BaCaBiN₂ (Pmmm, orthorhombic), (0 0 1)-oriented surface by ML-r²SCAN → surface energy 0.36 J/m²
U2Pt2Cu (P4/mbm), neutral U vacancy, U-rich by ML-r²SCAN → formation energy 2.56 eV
PbTi₃O₇(001) with a TiO₂(100) [P4₂/mnm] overlayer by ML-r²SCAN+rVV10 (remark: this method failed a lab check) → work of separation 1.13 J/m²
amorphous Fe62Nb17Si15Y6 by ML-r²SCAN (remark: a learned potential made the glass) → formation energy -0.03 eV/atom
Re₅InBi₃ (P6₃/mcm, hexagonal) by ML-r²SCAN → formation energy 0.26 eV per atom
SrCdHf2O6 (P42/nmc), (210) surface by ML-r²SCAN+rVV10 → surface energy 1.69 J/m²
EuHfMn₂Ir₂S₉ (P4mm, tetragonal) by ML-r²SCAN → bulk modulus 70 GPa
Rb₂SmCl₅ (C2/m, monoclinic) by ML-HSE06 (remark: 4f levels left out) → predicted band gap 6.05 eV
KNa₂VSe₄ (I4̄, tetragonal) by ML-r²SCAN+rVV10 → hole mass 1.63 m_e
Na4UO5 (I4/m) by ML-r²SCAN+rVV10 → formation energy -2.57 eV per atom
GeN₂ (Pa3̄, cubic), Fe substituting for Ge (Fe_Ge) by an ML model of the study of a defect (r²SCAN, against HSE06's band edges) (remark: further charges may be stable) → defect's formation energy in mid-gap, under the growth that favours it -0.03 eV
SrY₄Al₆O₁₆ (Pm, monoclinic), neutral O monovacancy (V_O), O-rich by ML-r²SCAN → formation energy 6.95 eV
O-terminated diamond(111)/Zr₂Ni interface by ML-r²SCAN with HSE06 band edges (remark: this method failed a lab check) → electron barrier 3.62 eV
LaSF(001) with a CoB(001) overlayer by ML-r²SCAN+rVV10 with HSE06 band edges (remark: this method failed a lab check) → electron barrier -0.05 eV
RbKSnS3 (P-1) by ML-r²SCAN+rVV10 → bulk modulus 18.8 GPa
In0.3125Al0.3125Ga0.375As/In0.25Ga0.75As on AlAs(001) by ML-HSE06+SOC (remark: this method failed a lab check) → electron barrier from the first layer into the second -0.27 eV